Crystal & Space group & System & Method & Remark & Result \\
\hline
Al3GaNi4F20 & Immm & - & ML-r2SCAN+U shifted to the HSE06 gap & - & Abbe number 89 \\
Mo1 Na1 O8 Se2 & #14 & - & ML-r2SCAN+U & - & Weiss temperature θW -7 K \\
La2 Nb1 Pt1 & #63 & - & ML-DFT (r2SCAN) & - & reflection dip wavelength λ_dip 483 nm \\
HfGaNi2B4 & Cmcm & - & ML-DFT (r2SCAN) & - & dielectric loss factor ε″ at 633 nm wavelength 20.2 \\
Ag10 La1 Pd2 & #69 & - & ML-DFT (r2SCAN) & - & binding energy per atom relative to free atoms (SOC included) 3.31 eV/atom \\
Mn3 Si4 Zr1 & #6 & - & ML-DFT (r2SCAN) & - & bare conduction-electron plasma energy Ep 2.26 eV \\
Cl1 K2 N3 & #166 & - & ML-hybrid DFT (HSE06) & - & predicted direct band gap 5.41 eV \\
CaRuSeO6 & P312 & - & ML-DFT (r2SCAN) & - & ab-plane hole mass 2.44 m₀ \\
B2 Co2 Th1 & #139 & - & ML-DFT (r2SCAN) & - & elastic stiffness C44 104.2 GPa \\
Cs1 Li1 O1 & #62 & evaluated at temperature T = 300 K & ML-DFT (r2SCAN) & - & median speed of heat-carrying phonons 2.39 km s⁻¹ \\
As3 F8 O4 Os1 & #142 & F-on-O antisite & ML-hybrid DFT (HSE06) & further charges may be stable & trap depth Ec − Et (+/0) 1.99 eV \\
Ce3Y2Mg & P-6 & - & ML-DFT (r2SCAN) & - & saturation magnetic polarisation Js 0.022 T \\